A fitted model's guesses (not simulated directly).

ML-r2SCANh predicts that triclinic GeH2TeO6 in P1, triclinic has an ε_inf of 3.17.